These calculated values have been blurred a little, so none is exact.

The table lists the approximate hybrid DFT (HSE06) binding energy E_b (energy released on pairing) for (Ca_Zr–F_O)¹⁺ from Ca_Zr⁰ + F_O¹⁺ for a defect pair of a substitutional calcium impurity at the zirconium site and a substitutional fluorine impurity at the oxygen site in monoclinic zirconia (P2₁/c) (remark: the host may rearrange around Ca_Zr–F_O(+1); the host may rearrange around Ca_Zr(0)) as 0.53 eV.
For a system consisting of B on Mg's site next to Sc on Mg's site in MgO (Fm-3m), the approximate DFT (r2SCAN) binding energy E_b (energy released on pairing) for (B_Mg–Sc_Mg)¹⁻ from B_Mg¹⁻ + Sc_Mg⁰ is 1.4 eV.
At the approximate hybrid DFT (HSE06) level, the binding energy E_b (energy released on pairing) for Fermi energy at mid-gap for a defect pair of a substitutional aluminum impurity at the gallium site and a substitutional nitrogen impurity at the oxygen site in InGaZnO₄ (IGZO) (P2/m, modeled as an ordered alloy) is about -0.2 eV.
The approximate DFT (r2SCAN) value of the binding energy E_b (energy released on pairing) for (As_Si–Mg_Si)¹⁺ from As_Si¹⁺ + Mg_Si⁰ for As on Si's site next to Mg on Si's site in 4H-SiC (P63mc) is 0.2 eV.
With exchange and correlation described by approximate DFT (r2SCAN), the binding energy E_b (energy released on pairing) for (Mg_Ga–Va_Ga)⁴⁻ from Mg_Ga¹⁻ + Va_Ga³⁻ for a defect pair of a substitutional magnesium impurity at the gallium site and a vacant gallium site in GaAs (gallium arsenide) (remark: Mg_Ga–v_Ga can rearrange into a lower defect; v_Ga can rearrange into a lower defect) is -0.8 eV.
According to approximate hybrid DFT (HSE06), the binding energy E_b (energy released on pairing) for Fermi level at the host's own trapped hole's level for a defect pair of a substitutional carbon impurity at the oxygen site and a substitutional nitrogen impurity at the oxygen site in monoclinic hafnium oxide (remark: C_O–N_O(+7) may not be converged; the host may rearrange around C_O(+6); C_O(+6) may not be converged; the host may rearrange around N_O(+6); N_O(+6) may not be converged; a level of C_O–N_O may be missing) equals -4.30 eV.
The approximate hybrid DFT (HSE06) value of the binding energy E_b (energy released on pairing) for (C_Al–Va_O)⁴⁻ from C_Al³⁻ + Va_O¹⁻ for C on Al's site next to a vacancy of O in α-Al2O3 (R-3c) (remark: C_Al–v_O(-4) can rearrange into a lower defect; C_Al–v_O(-4) may not be converged; C_Al–v_O can rearrange into a lower defect; the host may rearrange around C_Al–v_O(-4); the host may rearrange around C_Al(-3)) is 2.3 eV.
Q: What is the approximate PBE0 binding energy E_b (energy released on pairing) for (Al_La–Hf_La)²⁺ from Al_La¹⁺ + Hf_La¹⁺ for a defect pair of a substitutional aluminum impurity at the lanthanum site and a substitutional hafnium impurity at the lanthanum site in hexagonal lanthanum oxide (P-3m1) (remark: the host may rearrange around Al_La–Hf_La(+2))? A: about 0.49 eV.
Within the approximate hybrid DFT (HSE06) approximation, the binding energy E_b (energy released on pairing) for (Sr_La–Va_La)⁰ from Sr_La⁰ + Va_La⁰ for a defect pair of a substitutional strontium impurity at the lanthanum site and a vacant lanthanum site in hexagonal lanthanum oxide (P-3m1) (remark: the host may rearrange around Sr_La–v_La(0); the host may rearrange around v_La(0)) takes the value about 1.48 eV.
